Properties predicted by machine learning for possibly hypothetical materials

amorphous Ge$_{10}$Si$_4$Te$_{33}$S$_{53}$ | ML-r2SCAN+rVV10 (remark: a learned potential made the glass) | density (d): 3.71 g/cm^3
amorphous B69Y31 oxynitride with 50% N | ML-r2SCAN+rVV10 (remark: a learned potential made the glass) | density (d): 3.46 g/cm^3
Mo$_{43}$Hf$_{22}$Ba$_{19}$Y$_{16}$ glass | ML-r²SCAN (remark: a learned potential made the glass) | density (d): 7.36 g/cm^3
amorphous Si72Zr21Ba7 oxynitride with 17% N | ML-r2SCAN+rVV10 (remark: a learned potential made the glass) | density (d): 3.30 g/cm^3
amorphous Ti81Nb10Si9 oxide | ML-r2SCAN+rVV10 (remark: a learned potential made the glass) | density (d): 3.84 g/cm^3
Co$_{81}$Ta$_3$B$_{16}$ glass | ML-r²SCAN (remark: a learned potential made the glass) | density (d): 8.97 g/cm^3
amorphous Ga51Nb40W9 oxide | ML-r2SCAN+rVV10 (remark: a learned potential made the glass) | density (d): 4.75 g/cm^3
amorphous (ZnO)$_{0.505}$(SiO$_2$)$_{0.396}$(Al$_2$O$_3$)$_{0.099}$ | ML-r2SCAN+rVV10 (remark: a learned potential made the glass) | density (d): 3.68 g/cm^3